{"formula": "orthorhombic scandium germanide Sc₅Ge₄", "sg": "Cmce", "xc": "ML-DFT-r2SCAN", "electron-phonon resistivity at 300 K [μΩ-cm]": 63}